Rough figures, taken from calculations and perturbed at random

crystal  system  functional  transition level above valence band (+1/0) [eV]
3C-SiC  B on C's site next to B on C's site  approximate HSE06  0.33